Surrogate-model predictions

## Fm-3m HfC(100) on P63/mmc Tc(0001)
ML-r2SCAN+rVV10 results
ideal work of separation: 3.6 J/m^2

## rhombohedral PrAlO3(11-20) on top of tetragonal CuGaS2(110)
ML-r2SCAN+rVV10 results
ideal work of separation: 1.3 J/m^2

## orthorhombic P(010) on top of tetragonal ScVO4(101)
ML-r2SCAN+rVV10 results
ideal work of separation: 0.4 J/m^2

## Pm-3m VTc(100) on Fm-3m Au(111)
ML-r2SCAN+rVV10 results
ideal work of separation: 3.8 J/m^2

## Cmcm ZrSi2(021) on P4/nmm TaMoN(001)
ML-r2SCAN+rVV10 results
ideal work of separation: 1.6 J/m^2

## hexagonal SrPd5(0001) on top of hexagonal K3Sb(0001)
ML-r2SCAN+rVV10 results
remark: this method failed a lab check: work of separation
ideal work of separation: 1.3 J/m^2

## P63/mmc La(0001) on I-42d AgAlS2(110)
ML-r2SCAN+rVV10 results
remark: this method failed a lab check: work of separation
ideal work of separation: 1.8 J/m^2

## bcc V(110) on top of fcc Al(111)
ML-r2SCAN+rVV10 results
ideal work of separation: 4.2 J/m^2

## Mo(110) on BeO(10−10) (wurtzite structure)
ML-r2SCAN+rVV10 results
remark: this method failed a lab check: a work of adhesion's change between two substrates
ideal work of separation: 1.1 J/m^2

## bcc Li(111) on top of orthorhombic TiGe2(010)
ML-r2SCAN+rVV10 results
ideal work of separation: 1.9 J/m^2

## Ce(111) on TiC(110) (rock salt structure)
ML-r2SCAN+rVV10 results
remark: this method has passed no lab check, and failed one on pairs that react
ideal work of separation: 4.1 J/m^2

## Pna21 ZnGeN2(010) on P21/c LaTaO4(001)
ML-r2SCAN+rVV10 results
ideal work of separation: 1 J/m^2

## tetragonal AlGaAs2(001) [zincblende (100)] on top of cubic InP(100)
ML-r2SCAN+rVV10 results
ideal work of separation: 1.8 J/m^2

## fcc Ag(110) on top of rhombohedral RbSmS2(10-14)
ML-r2SCAN+rVV10 results
remark: this method failed a lab check: work of separation
ideal work of separation: 1 J/m^2

## Ni(001)/Ta2Si(112) stack
ML-r2SCAN+rVV10 results
remark: this method has passed no lab check, and failed one on pairs that react
ideal work of separation: 4.8 J/m^2

## monoclinic Nb2O5(100) on top of SnSe(100) [Pnma]
ML-r2SCAN+rVV10 results
ideal work of separation: 0.4 J/m^2

## tetragonal VNi3(001) on top of monoclinic Ir4Si5(001)
ML-r2SCAN+rVV10 results
ideal work of separation: 4.5 J/m^2

## Fm-3m NaCl(110) on R-3c InF3(01-12)
ML-r2SCAN+rVV10 results
ideal work of separation: 1 J/m^2

## L12 ScRh3(111) on top of cubic InSb(111)A
ML-r2SCAN+rVV10 results
remark: this method failed a lab check: work of separation
ideal work of separation: 2.4 J/m^2

## cubic YPt3(111) on top of monoclinic ScAl3N4(010) [wurtzite (11-20)]
ML-r2SCAN+rVV10 results
remark: this method failed a lab check: work of separation
ideal work of separation: 2.1 J/m^2

## orthorhombic Pd3B(001) on top of cubic LaAlO3(110)
ML-r2SCAN+rVV10 results
remark: this method failed a lab check: work of separation
ideal work of separation: 1.7 J/m^2

## MoSi2-type TaNi2(001) on top of tetragonal BaCu2O2(001)
ML-r2SCAN+rVV10 results
remark: this method failed a lab check: work of separation
ideal work of separation: 2 J/m^2

## Bi(0001) on ZrSi(111) (FeB structure)
ML-r2SCAN+rVV10 results
remark: this method has passed no lab check, and failed one on pairs that react
ideal work of separation: 0.9 J/m^2

## Cmcm CrB(111) on P4/nmm AgLaOS(001)
ML-r2SCAN+rVV10 results
remark: this method failed a lab check: work of separation
ideal work of separation: 1.7 J/m^2